La15Ho2Ge7P3Pt2 [P1, No. 1] by ML-r2SCAN meta-GGA => permittivity at 633 nm (ε1) 5.1
Pr2Ru2Al [Immm, No. 71] by ML-r2SCAN meta-GGA => permittivity at 633 nm (ε1) 0.9
Ba3La3In6SiIr2 [P1] by ML-r2SCAN meta-GGA => permittivity at 633 nm (ε1) 0.3
La8Si10Ni4IrRh4 [P4/mmm, No. 123] by ML-r2SCAN meta-GGA => permittivity at 633 nm (ε1) 2.8
Eu3TaAs3O [Pnma] by ML-r2SCAN+rVV10 => permittivity at 633 nm (ε1) 8.5
HgSn2 [P4/m, No. 83] by ML-r2SCAN meta-GGA => permittivity at 633 nm (ε1) -30.0
ordered Sr0.5Ca0.5PtIn2 [Amm2, No. 38] by ML-r2SCAN meta-GGA => permittivity at 633 nm (ε1) -1.1
Ca2WIn4Sn [I4/mmm, No. 139] by ML-r2SCAN meta-GGA => permittivity at 633 nm (ε1) -4.6
Sr2Pd3Ga4Ni [P-4m2, No. 115] by ML-r2SCAN meta-GGA => permittivity at 633 nm (ε1) -12.4
WTaNiB2 [P1] by ML-r2SCAN meta-GGA => permittivity at 633 nm (ε1) 5.9
LaCo2BiMo2Rh2 [P4/mmm, No. 123] by ML-r2SCAN meta-GGA => permittivity at 633 nm (ε1) 3.3
Zr4Sc8Ag21Au3 [C2/m, No. 12] by ML-r2SCAN meta-GGA => permittivity at 633 nm (ε1) -2.7
Nd3SbTe2 [P-3m1, No. 164] by ML-r2SCAN+rVV10 => permittivity at 633 nm (ε1) 5.4
BaIrIn6 [P4/mmm] by ML-r2SCAN meta-GGA => permittivity at 633 nm (ε1) -1.0
Sc3Ga3Fe2NiSn [R3m, No. 160] by ML-r2SCAN meta-GGA => permittivity at 633 nm (ε1) 2.1
LiSc4Si4Pt2 [Pmmm, No. 47] by ML-r2SCAN meta-GGA => permittivity at 633 nm (ε1) 5.6